# Values estimated by a neural network

BAs(001)–IrTe2 interface by ML-r²SCAN → γ_int 0.66 J/m^2
GaN(10-10)–WN interface by ML-r²SCAN → γ_int -0.04 J/m^2